Surrogate-model predictions for possibly hypothetical materials.

ML-r2SCAN+rVV10 run on P2SeS2 [P21/c], (111) surface finished: surface energy = 0.23 J/m²
ML-r2SCAN+rVV10 run on Sm2RuCN2 [Immm] (remark: 4f levels left out) finished: predicted band gap = 0.00 eV
ML-r2SCAN+rVV10 run on amorphous 76SiO2·15GeO2·9SrO (remark: a learned potential made the glass) finished: Young's modulus = 62 GPa
ML-r2SCAN+U run on TiNb3V6Mo2O18 [P21] finished: predicted band gap = 0.76 eV
ML-r2SCAN+rVV10 run on Bi(0001) bonded to fluorite-structured PbF2(110) (remark: this method failed a lab check) finished: work of separation = 0.23 J/m²
ML-r2SCAN with HSE06's shift run on amorphous 91.9HfO2·3.8Ta2O5·4.3Al2O3 (remark: a learned potential made the glass; this method failed a lab check) finished: predicted Tauc gap = 5.21 eV
ML-r²SCAN run on MgCuZn11 [C2/m] finished: plasma frequency = 6.62 eV
an ML model of a dielectric-dependent hybrid with spin–orbit coupling run on β-(Al0.375Ga0.625)2O3/β-(Al0.75Ga0.25)2O3 heterostructure, pseudomorphic on β-Al0.5Ga1.5O3(010) (remark: this method failed a lab check) finished: electron barrier from the first layer into the second = 0.72 eV
ML-r2SCAN+rVV10 with HSE06 band edges run on monolayer WSe2 on NbN(100) (remark: this method failed a lab check) finished: electron barrier = 0.32 eV
ML-r2SCAN+rVV10 with HSE06 band edges run on Ag(001) bonded to K-terminated cubic perovskite-structured KMgF3(001) finished: electron barrier = 5.30 eV
ML-r²SCAN run on Sr12ScIn3B12O36 [Pma2], pair of Sr_In and In_Sr antisite defects, charge: 0 finished: energy to exchange two nearby atoms = 1.33 eV
ML-r²SCAN run on EuSnSbO6 [P312] finished: electronic permittivity = 4.02